- BaO(100)/Ba₂HfS₄(001) junction: ML-r2SCAN+rVV10 with HSE06 band edges band offset VBM(BaO) − VBM(Ba₂HfS₄) -0.26 eV
- I-42m Cu2CdSnS4(001) on C2/c SrSiO3(11-1): ML-r2SCAN+rVV10 with HSE06 band edges band offset VBM(Cu₂CdSnS₄) − VBM(SrSiO₃) 3.21 eV
- Xe(111)/Ba₂In₂O₅(100) junction: ML-r2SCAN+rVV10 with HSE06 band edges band offset VBM(Xe) − VBM(Ba₂In₂O₅) -3.10 eV
- hexagonal GaN(10-10)/Bi₂GeTe₄(0001) junction: ML-r2SCAN+rVV10 with HSE06 band edges band offset VBM(GaN) − VBM(Bi₂GeTe₄) -0.92 eV
- PrSF(001)/SrS₂(112) junction: ML-r2SCAN+rVV10 with HSE06 band edges (remark: 4f levels left out) band offset VBM(PrSF) − VBM(SrS₂) -1.58 eV
- MoO₃(100)/CuGaS₂(101) junction: ML-r2SCAN+rVV10 with HSE06 band edges band offset VBM(MoO₃) − VBM(CuGaS₂) -2.31 eV
- Fm-3m BaF2(110) on Pnma SrZrO3(010), fit 2: ML-r2SCAN+rVV10 with HSE06 band edges band offset VBM(BaF₂) − VBM(SrZrO₃) -2.85 eV
- PrCuS₂(001)/SiC₂N₄(110) junction: ML-r2SCAN+rVV10 with HSE06 band edges (remark: 4f levels left out) band offset VBM(PrCuS₂) − VBM(SiC₂N₄) 1.83 eV